Estimated by a model fitted to DFT

- cubic KTaO3 (110) on top of orthorhombic CaZrO3 (100): ML-estimated r2SCAN+rVV10 separation work 2.98 J/m²
- hexagonal LaZn5 (11-21) on top of tetragonal IrO2 (100): ML-estimated r2SCAN+rVV10 separation work 3.62 J/m²
- tetragonal InGaSb2 (100) [zincblende (110)] on top of rhombohedral TiNb3O6 (10-11): ML-estimated r2SCAN+rVV10 separation work 0.53 J/m²
- P6/mmm YGa2(11-20) on Pm-3m LaCd(110): ML-estimated r2SCAN+rVV10 separation work 2.08 J/m²
- R-3 MgPSe3(0001) on F-43m BP(111)B: ML-estimated r2SCAN+rVV10 separation work 0.32 J/m²
- cubic BaNbO3 (111) on top of HfO2 (011) (Pbca): ML-estimated r2SCAN+rVV10 (remark: this method failed a lab check: work of separation) separation work 2.13 J/m²
- orthorhombic Ti9Se2 (100) on top of orthorhombic NiGe (001): ML-estimated r2SCAN+rVV10 separation work 4.02 J/m²
- cubic YIr2 (111) on top of rhombohedral CaCN2 (01-12): ML-estimated r2SCAN+rVV10 (remark: this method failed a lab check: work of separation) separation work 1.22 J/m²
- cubic InSb (110) on top of trigonal BeF2 (01-11): ML-estimated r2SCAN+rVV10 separation work 0.53 J/m²
- Ti(0001) on MoSi2(101) (molybdenum disilicide structure): ML-estimated r2SCAN+rVV10 (remark: this method has passed no lab check, and failed one on pairs that react) ideal work of separation (W_sep) 4.53 J/m²
- hexagonal Os (0001) on top of cubic KMgH3 (110): ML-estimated r2SCAN+rVV10 (remark: this method failed a lab check: work of separation) separation work 1.72 J/m²
- cubic ThSe (100) on top of cubic Ir (110): ML-estimated r2SCAN+rVV10 separation work 3.85 J/m²
- tetragonal CaMoO4 (001) on top of 4H SiC (11-20): ML-estimated r2SCAN+rVV10 separation work 2.41 J/m²
- tetragonal Zr5Te4 (100) on top of cubic BaF2 (111): ML-estimated r2SCAN+rVV10 (remark: this method failed a lab check: work of separation) separation work 0.5 J/m²
- cubic LaH2 (111) on top of trigonal Ti3O (0001): ML-estimated r2SCAN+rVV10 separation work 2.21 J/m²
- P-6m2 TaN(10-10) on Pm-3m YAg(110): ML-estimated r2SCAN+rVV10 separation work 2.44 J/m²
- Pnma SrHfO3(101) on R-3m NaTmS2(10-14): ML-estimated r2SCAN+rVV10 separation work 1.7 J/m²